These calculated values have been blurred a little, so none is exact.

System: substitutional S on Ge or Si sites at the Si0.75Ge0.25/Si(110) interface (1.19×10¹⁴ per cm²) (remark: the alloy is an ordered stand-in); functional: approximate r2SCAN; interfacial segregation energy relative to bulk Si0.75Ge0.25: about 0.04 eV.
Next is substitutional Se on Si site 1 (1 Ge and 3 Si neighbors) in layer 4 of the a-Ti0.33(Si,Ge)0.67/Si0.5Ge0.5 interface (sample 4), where approximate r2SCAN (VASP, relaxed, k points: 4) puts the bulk-to-site segregation energy at about -0.1 eV.
Property: interfacial segregation energy relative to bulk Si0.75Ge0.25; system: O as an interstitial at the interface of Si0.75Ge0.25 on Si(001) (0.84×10¹⁴ per cm²) (remark: the alloy is an ordered stand-in; a nearly equal site gives another shift); approximate r2SCAN value: 0.02 eV.
For reference, the approximate r2SCAN (VASP, unrelaxed, spin orbit: False) bulk-to-site segregation energy for In replacing Si in atomic plane 1 of the interface between amorphous Ti0.50Si0.50 and Si (site 1, coordinated to 1 Ti and 4 Si, wide sample 9) is about -0.57 eV.
The approximate r2SCAN+rVV10 with HSE06 band edges functional places the valence band offset of ZrOS with respect to CrN for cubic CrN(100) covered by cubic ZrOS(100) at -1.62 eV.
The predicted valence band offset of In0.3125Al0.25Ga0.4375As with respect to In0.1875Ga0.8125As0.8125P0.1875 for an In0.3125Al0.25Ga0.4375As/In0.1875Ga0.8125As0.8125P0.1875 heterostructure, coherently strained to (001)-oriented InP, using approximate HSE06 + SOC, is -0.1 eV.
In this work, the highest saddle-point energy for solute jumps for As migration by the vacancy mechanism in CoSi2 (Fm-3m, fluorite-type, on Si's site, paired with a vacancy of Si) at the approximate r2SCAN level is 1.96 eV.
Note on the ZrO2/Zr3W interface (remark: a learned potential made the glass): work of adhesion Wad for rigid separation with approximate r2SCAN is 3.95 J m⁻².
The conduction band offset of PtTeS with respect to WS2 obtained with approximate r2SCAN+rVV10 with HSE06 band edges for PtTeS on WS2 is about -1.44 eV.
Within the approximate r2SCAN approximation, the energy on the Ga site in the eighth atomic layer of In0.5Ga0.5P relative to the main interface site for Mg in place of Al, Ga or In at the interface of In0.5Al0.5P on In0.5Ga0.5P(001) (1.55×10¹⁴ per cm²) takes the value about -0.07 eV.
The highest saddle-point energy for solute jumps obtained with approximate r2SCAN for vacancy-assisted diffusion of substitutional Ge on Ni sites in fluorite-type NiSi2 (Fm-3m) (remark: In r2SCAN the search met a form with two or more host atoms on other elements' sites, 3.1 eV under the path's top) is 0.90 eV.
The E_mig for 3D diffusion for Li migration by the interstitial mechanism in Y3Al5O12 (Ia-3d, garnet, charge +1), according to approximate r2SCAN, is about 0.42 eV.
For the copper interstitial at the interface between In0.5Al0.5P and the In0.5Ga0.5P(001) substrate (1.55×10¹⁴ per cm²), the approximate r2SCAN interfacial segregation energy relative to bulk In0.5Ga0.5P is 0.0 eV.
